Predictions of a model fitted to DFT for known or invented materials (not calculations):

According to ML-r2SCAN+rVV10, Ba2AlSiP (P21/m) has a me* of 0.47 m0.